Machine-learning estimates, not calculations

We ran ML-estimated r2SCAN+rVV10 on NbAs(103) on top of CoGa(111) and found that its work of separation W_sep is 3.03 J m⁻².
We ran ML-estimated r2SCAN+rVV10 on Ag2F(01-11) on top of CrGeTe3(0001) (remark: this method failed a lab check: work of separation) and found that its work of separation W_sep is 0.58 J m⁻².
When VTc(111) on top of LuIr2(100) is calculated with ML-estimated r2SCAN+rVV10, the work of separation W_sep is 4.75 J m⁻².
We ran ML-estimated r2SCAN+rVV10 on CrB4(100) on top of Er(10-10) and found that its work of separation W_sep is 4.78 J m⁻².
We ran ML-estimated r2SCAN+rVV10 on PtTe2(0001) on top of PtSi(100) and found that its work of separation W_sep is 0.99 J m⁻².
When I4/mmm Y2BiO2(001) on Fd-3m La2Sn2O7(100) is calculated with ML-estimated r2SCAN+rVV10 (remark: this method failed a lab check: work of separation), the work of separation W_sep is 3.19 J m⁻².
When HfN(100) on top of V5Si3(100) is calculated with ML-estimated r2SCAN+rVV10, the work of separation W_sep is 5.04 J m⁻².
When Y2C(10-14) on top of K(110) is calculated with ML-estimated r2SCAN+rVV10, the work of separation W_sep is 0.5 J m⁻².
We ran ML-estimated r2SCAN+rVV10 on Si(100) on top of FeSi2(110) and found that its work of separation W_sep is 2.24 J m⁻².
When P6/mmm YCu5(0001) on P63/mmc Ti2GaN(0001) is calculated with ML-estimated r2SCAN+rVV10, the work of separation W_sep is 4.37 J m⁻².
When Nb(110) on top of MoSe2(0001) is calculated with ML-estimated r2SCAN+rVV10 (remark: this method failed a lab check: work of separation), the work of separation W_sep is 1.55 J m⁻².
We ran ML-estimated r2SCAN+rVV10 on Re(0001) on top of Na3P(0001) (remark: this method failed a lab check: work of separation) and found that its work of separation W_sep is 1.87 J m⁻².
We ran ML-estimated r2SCAN+rVV10 on P63/mcm Hf5Si3(10-10) on R-3m RbPrSe2(10-14) (remark: this method failed a lab check: work of separation) and found that its work of separation W_sep is 1.42 J m⁻².
When P63/mmc Sr(0001) on Pm-3m MgAg(110) is calculated with ML-estimated r2SCAN+rVV10, the work of separation W_sep is 1.37 J m⁻².
When ZrPtGe(001) on top of FeCo(110) is calculated with ML-estimated r2SCAN+rVV10, the work of separation W_sep is 3.63 J m⁻².
When P6/mmm TiB2(10-11) on Fd-3m LiGa(110) is calculated with ML-estimated r2SCAN+rVV10, the work of separation W_sep is 2.16 J m⁻².